Machine-learning estimates for possibly hypothetical materials

Q: What does ML-DFT (r2SCAN) give for orthorhombic SrCa₃Al₄Br₅F₁₅ (Imm2, No. 44)?
A: The hole effective mass is 2.73 m_0.

Task: estimate the ML-r2SCAN+rVV10 result for C6H12PN3S (R3m).
Answer: hole effective mass 5.5 m_0